Properties predicted by machine learning for known or invented materials.

1. ZrC (001) covered by Tl (0001): ML-r2SCAN+rVV10 (remark: this method failed a lab check) work of separation 1.14 J/m²
2. monoclinic Bi$_2$(WO$_3$)$_3$ (space group P2$_1$/c, monoclinic): ML-HSE06 predicted band gap 0.32 eV
3. monoclinic Sr$_9$Sn$_3$Rh$_2$Au(121) slab (space group P2/m, monoclinic): ML-r2SCAN+rVV10 work function 2.73 eV
4. Ag2CdSnSeS3 (space group Cm), Sr on Ag's site: an ML model of the study of a defect (r2SCAN+rVV10, against HSE06's band edges) (remark: further charges may be stable) defect's formation energy in mid-gap, under the growth that favours it 1.15 eV
5. cubic Hf$_6$TaN$_8$ (space group Fm$\bar{3}$m, cubic): ML-r2SCAN, quasi-harmonic to first order mean linear thermal expansion at 300 K by r2SCAN 6.4 10⁻⁶/K
6. F-43m LiZnN(110) on I-42m Cu2CdSnTe4(101): ML-r2SCAN+rVV10 (remark: this method failed a lab check) work of separation 0.93 J/m²
7. amorphous As32La25Te31Se12: ML-r2SCAN with HSE06's shift (remark: a learned potential made the glass; this method failed a lab check) predicted Tauc gap 1.30 eV
8. monolayer WSe$_2$ in contact with Mo (110): ML-r2SCAN+rVV10 unrelaxed work of separation 1.32 J/m²